Surrogate-model predictions

At the surrogate r2SCAN level, Ni(i) in charge state 0 in ZrO2 in P42/nmc (tetragonal) shows a hopping barrier for long-range diffusion of 1.24 eV.